ML estimates for materials that may not exist (not calculations):

| formula | symmetry | theory | remark | result |
|---|---|---|---|---|
| SrMg8Hg3S12 | P1 | ML-hybrid DFT (HSE06) | - | formation enthalpy -1.26 eV per atom |
| amorphous Si71Al26Ta3 oxide | - | ML-DFT (r2SCAN) | a learned potential made the glass | predicted band gap including tail states 4.57 eV |